Output of a DFT surrogate for possibly hypothetical materials:

A (11-20)-oriented surface of Au2RhBa6 [P3m1, trigonal] was studied in ML-r2SCAN, where its vacuum work function equals 2.3 eV.
A (01-12)-oriented surface of Ga2Nb2MnN4 [P-3m1, trigonal] was studied in ML-r2SCAN, where its vacuum work function equals 3.7 eV.